Machine-learning estimates, not calculations

{"compound": "bixbyite In2O3", "space_group": "Ia-3", "system": "As on O's site next to Si on In's site", "method": "ML-estimated HSE06 hybrid DFT", "remark": "shallow levels aren't counted", "(2+/4+) thermodynamic transition level above the valence band edge [eV]": 1.45}
{"compound": "hafnium oxide", "space_group": "Pca21", "system": "Au interstitial migration, polar orthorhombic, doubly positive", "method": "estimated r2SCAN meta-GGA", "migration barrier [eV]": 1.79}
{"compound": "ordered Hf0.5Zr0.5O2", "space_group": "Pc", "system": "Na–Cd complex (Na(Hf)–Cd(Hf)), an ordered alloy", "method": "ML-predicted HSE06 hybrid DFT", "binding energy E_b for Cd(Hf)′′ + Na(Hf)′ ⇌ (Cd(Hf)-Na(Hf))′′′ (positive if bound) [eV]": 0.32}
{"compound": "CaF2", "space_group": "Fm-3m", "system": "Pt migration by the interstitial mechanism, fluorite-type, charge 0", "method": "ML-estimated r2SCAN meta-GGA", "migration barrier [eV]": 1.06}
{"compound": "monoclinic ZrO2", "space_group": "P21/c", "system": "Cl on O's site next to P on O's site", "method": "ML-estimated HSE06 hybrid DFT", "binding energy E_b for Cl(O)• + P(O)••• ⇌ (Cl(O)-P(O))•••• (positive if bound) [eV]": 0.29}
{"compound": "cubic Y2O3", "space_group": "Ia-3", "system": "Cl on O's site next to La on Y's site", "method": "surrogate HSE06 hybrid DFT", "binding energy E_b for Cl(O)′ + La(Y)′ ⇌ (Cl(O)-La(Y))′′ (positive if bound) [eV]": 0.24}
{"compound": "α-quartz silica", "space_group": "P3221", "system": "O–Te complex (O(i)–Te(O))", "method": "surrogate HSE06 hybrid DFT", "remark": "shallow levels aren't counted", "(2-/-) thermodynamic transition level above the valence band edge [eV]": 5.27}
{"compound": "yttrium fluoride", "space_group": "Pnma", "system": "Au interstitial migration, orthorhombic, triply positive", "method": "surrogate HSE06 hybrid DFT", "migration barrier [eV]": 2.06}
{"compound": "aluminum nitride", "system": "vacancy–Ga complex (V(N)–Ga(N))", "method": "ML-HSE06 hybrid DFT", "remark": "shallow levels aren't counted", "(0/+) thermodynamic transition level above the valence band edge [eV]": 3.12}
{"compound": "beta-Ga2O3", "space_group": "C2/m", "system": "Ge on Ga's site next to Na on Ga's site", "method": "ML-estimated HSE06 hybrid DFT", "binding energy E_b for Ge(Ga)• + Na(Ga)′ ⇌ (Ge(Ga)-Na(Ga))× (positive if bound) [eV]": 0.64}
{"compound": "alpha-alumina", "space_group": "R-3c", "system": "Mg–Fe complex (Mg(Al)–Fe(Al))", "method": "ML-estimated HSE06 hybrid DFT", "binding energy E_b for Fe(Al)• + Mg(Al)× ⇌ (Fe(Al)-Mg(Al))• (positive if bound) [eV]": 0.85}
{"compound": "zinc blende Si0.5Ge0.5", "system": "vacancy–Bi complex (V(Ge)–Bi(Ge)), an ordered alloy", "method": "ML-HSE06 hybrid DFT", "binding energy E_b for Bi(Ge)• + V(Ge)× ⇌ (Bi(Ge)-V(Ge))• (positive if bound) [eV]": 0.5}
{"compound": "IGZO", "space_group": "P2/m", "system": "vanadium in an interstitial position adjacent to Ga on the O site, an ordered alloy", "method": "ML-estimated HSE06 hybrid DFT", "remark": "shallow levels aren't counted", "(3+/6+) thermodynamic transition level above the valence band edge [eV]": 1.05}
{"compound": "sphalerite (zinc sulfide)", "system": "P–C complex (P(Zn)–C(Zn))", "method": "estimated HSE06 hybrid DFT", "binding energy E_b for C(Zn)× + P(Zn)′ ⇌ (C(Zn)-P(Zn))′ (positive if bound) [eV]": 1.05}
{"compound": "TiO2", "space_group": "I41/amd", "system": "P migration by the interstitial mechanism, anatase, charge +3", "method": "ML-HSE06 hybrid DFT", "migration barrier [eV]": 1.78}
{"compound": "SnO", "space_group": "P4/nmm", "system": "Fe migration by the interstitial mechanism, tetragonal, charge +3", "method": "ML-r2SCAN meta-GGA", "migration barrier [eV]": 0.67}
{"compound": "rhombohedral lanthanum aluminate", "system": "Fe–Be complex (Fe(La)–Be(La))", "method": "ML-estimated HSE06 hybrid DFT", "binding energy E_b for n-type limit, E_F = E_c (positive if bound) [eV]": -0.07}
{"compound": "germanium", "system": "Te–Pd complex (Te(Ge)–Pd(Ge))", "method": "estimated HSE06 hybrid DFT", "remark": "shallow levels aren't counted", "(+/2+) thermodynamic transition level above the valence band edge [eV]": 0.01}
{"compound": "gallium nitride", "system": "N–Ge complex (N(Ga)–Ge(Ga))", "method": "surrogate HSE06 hybrid DFT", "binding energy E_b for Ge(Ga)• + N(Ga)• ⇌ (Ge(Ga)-N(Ga))•• (positive if bound) [eV]": -0.21}
{"compound": "disilicon dinitride oxide", "space_group": "Cmc21", "system": "Ru interstitial migration, orthorhombic, net charge 0", "method": "estimated HSE06 hybrid DFT", "migration barrier [eV]": 0.71}
{"compound": "C", "space_group": "Fd-3m", "system": "Si on C's site next to interstitial Cl", "method": "surrogate HSE06 hybrid DFT", "remark": "shallow levels aren't counted", "(0/+) thermodynamic transition level above the valence band edge [eV]": 2.98}
{"compound": "alpha-quartz germanium dioxide", "space_group": "P3121", "system": "Y–La complex (Y(Ge)–La(Ge))", "method": "estimated HSE06 hybrid DFT", "remark": "shallow levels aren't counted", "(-/0) thermodynamic transition level above the valence band edge [eV]": 2.2}
{"compound": "YOF", "space_group": "R-3m", "system": "Hf migration by the interstitial mechanism, rhombohedral, charge +4", "method": "ML-predicted HSE06 hybrid DFT", "migration barrier [eV]": 2.13}
{"compound": "C-type scandium oxide", "system": "P–Nb complex (P(Sc)–Nb(Sc))", "method": "ML-estimated HSE06 hybrid DFT", "binding energy E_b for Nb(Sc)× + P(Sc)× ⇌ (Nb(Sc)-P(Sc))× (positive if bound) [eV]": 0.79}